crystal; symmetry; theory; normal-incidence reflectance below the band gap
Sr3Se2S; Imma, no. 74; ML-HSE; 0.13
MgSr2TeO6; P21/c, no. 14; ML-HSE; 0.09
InZr2Ba2Sb3F16; Pm, no. 6; ML-HSE; 0.08
ordered MgTe0.5S0.5; Cm, no. 8; ML-HSE; 0.13
Th3CeFr8O12; Pmmn, no. 59; ML-HSE; 0.09
Hg2AgLi3S4; P1, no. 1; ML-r2SCAN and r2SCAN+rVV10; 0.17
V3P2O9; Pm, no. 6; ML-HSE; 0.09
BaSiP2; I-42d, no. 122; ML-HSE; 0.24
Li2PdP2O7; C2/c; ML-HSE; 0.059
YNaGeO4; P-4, no. 81; ML-r²SCAN; 0.08
FeCaPO4; Pnma, no. 62; ML-r2SCAN+U and HSE06; 0.07
NiGeO3; Pmma, no. 51; ML-HSE; 0.09